Within ML-HSE06 + spin-orbit coupling, In0.25Al0.125Ga0.625N/Al0.375Ga0.625N on GaN(0001) (remark: this method failed a lab check) is found to have a conduction band lineup (Al0.375Ga0.625N measured from In0.25Al0.125Ga0.625N) of 1.0 eV.